Estimates, from a fitted model

compound | ML-estimated band gap energy [eV]
Na3SmCl6 (Fm-3m), 6.0
Tl2Cd3Se4, 1.7
Na3Nd2B3SeO8, 3.9
RbNd(CO3)2, 5.8
TiNbN3, 1.3
Na2Re2WO11, 3.1
LiS0.92Se0.08, 2.4
Tl2NiSnS4, 1.3